Throughout this document, values are a machine-learned model's estimates of what the named functional would produce, not calculations or measurements. Some random noise has been added.

Going by ML-predicted HSE06, the interstitial binding energy (relative to the existing neutral cluster and a distant neutral interstitial, positive if bound) for an interstitial Mo atom held at a single InV defect in Ge should be about 2.4 eV.
When an interstitial Mo atom in the interfacial region of Ni2In (relaxed from COD 7063465)/Ge(110) (remark: an idealized interface) is treated with ML-predicted r2SCAN, the segregation energy is -2.4 eV.
For a pair of adjacent defects in rhombohedral LaAlO3 comprising one Li atom in place of a host Al atom and Pt occupying one La site, the ML-predicted HSE06 neutral-pair binding energy is 0.3 eV.
[ML-predicted HSE06] The association energy (energy released on pairing, with all species neutral) for a complex of the Mg_C substitutional defect and a single Ni interstitial at nearest-neighbour separation in C is 7.5 eV.
For the Ti2In5/Si(111) heterointerface hosting the Ru_i defect (remark: an idealized interface), the segregation energy per atom (most stable interface position minus a position inside the semiconductor) expected from ML-predicted r2SCAN is about -2.11 eV.
ML-predicted r2SCAN predicts the segregation energy per dopant atom for W at an interstitial site at the boundary between Si(001) and a film of ScNiGa2 (remark: an idealized interface) to be about -2.56 eV.
We report the ML-predicted r2SCAN relaxed work of adhesion for an interface holding 3.9 atoms/nm² of F between Rh(001) and TiO2(110) (rutile structure) (remark: not checked against measurements) as 1.30 J/m2.
The ML-predicted HSE06 data give the neutral-pair binding energy for interstitial Sc next to an empty Ti lattice site in TiO2 (P42/mnm) as 8.3 eV.
The ML-predicted r2SCAN value of the dopant segregation energy (best interface site relative to the semiconductor interior, negative if the interface is preferred) for one Be atom in place of a host Si atom placed at the Pd-on-Si(110) interface (remark: an idealized interface) is about -2.31 eV.
Checked the ML-predicted HSE06 neutral-pair binding energy (positive when the pair is more stable than its separate neutral parts) for Ge on the Zr sublattice and F occupying one O site side by side in ZrO2 (P21/c) and got 1.0 eV.
In ML-predicted HSE06, the association energy (energy released on pairing, with all species neutral) associated with a pair of adjacent defects in diamond comprising a single S interstitial and the Na-on-C substitution is 6.56 eV.
According to ML-predicted r2SCAN, the work of adhesion (energy per area to part the interface into relaxed surfaces, leaving the impurity where the energy is lower) for rock salt-type MgO(110) coated with Ta(110), with 12.6 atoms/nm² of Mn at the boundary (remark: not checked against measurements) equals 2.49 J/m².
